Estimated by a model fitted to DFT

Re(0001) with a BaPd(010) overlayer / ML-estimated r2SCAN+rVV10 / W_sep 1.8 J/m^2
Nb(110) on top of MgCO3(10−14) (calcite structure) / ML-estimated r2SCAN+rVV10 (remark: this method failed a lab check: a work of adhesion's change between two substrates) / W_sep 0.75 J/m^2
Ba3P4(100) with a ZrTe3(001) overlayer / ML-estimated r2SCAN+rVV10 (remark: this method failed a lab check: work of separation) / W_sep 0.65 J/m^2
Zn(0001) on top of Li2SiO3(100) (lithium metasilicate structure) / ML-estimated r2SCAN+rVV10 (remark: this method failed a lab check: a work of adhesion's change between two substrates) / W_sep 0.48 J/m^2
Au(111) with a Pd3Te2(010) overlayer / ML-estimated r2SCAN+rVV10 / W_sep 1.82 J/m^2
Mo(110) on top of ZrO2(−111) (baddeleyite structure) / ML-estimated r2SCAN+rVV10 (remark: this method failed a lab check: a work of adhesion's change between two substrates) / W_sep 1.82 J/m^2
Na3As(10-10) with a hexagonal Co(0001) overlayer / ML-estimated r2SCAN+rVV10 (remark: this method failed a lab check: work of separation) / W_sep 1.09 J/m^2
P4/mbm Mo3B2(100) on Fm-3m PbSe(100) / ML-estimated r2SCAN+rVV10 (remark: this method failed a lab check: work of separation) / W_sep 2.67 J/m^2
Li2CeP2(0001) with a Zr2Se(010) overlayer / ML-estimated r2SCAN+rVV10 (remark: this method failed a lab check: work of separation) / W_sep 1.55 J/m^2
Rb2O(110) with a PtTe(0001) overlayer / ML-estimated r2SCAN+rVV10 (remark: this method failed a lab check: work of separation) / W_sep 0.59 J/m^2
YB2(10-10) with an YCu5(0001) overlayer / ML-estimated r2SCAN+rVV10 / W_sep 4.05 J/m^2
Pnma Nb2C(100) on P63/mmc Ti2AlN(0001) / ML-estimated r2SCAN+rVV10 / W_sep 3.64 J/m^2
IrGe4(10-11) with an YH2(111) overlayer / ML-estimated r2SCAN+rVV10 / W_sep 1.93 J/m^2
Cr(100) with a cubic TaN(100) overlayer / ML-estimated r2SCAN+rVV10 / W_sep 2.26 J/m^2
Ti5Te4(110) with a PdCu3(110) overlayer / ML-estimated r2SCAN+rVV10 / W_sep 1.84 J/m^2
F-43m CuI(100) on R-3m LaCuO2(01-12) / ML-estimated r2SCAN+rVV10 / W_sep 0.61 J/m^2